Machine-learning estimates, not calculations

ML-predicted HSE06 predicts that a complex of the Cu interstitial and the F-on-O substitution at nearest-neighbour separation in B1 MgO has an equilibrium binding energy at the valence band's top of -1.21 eV.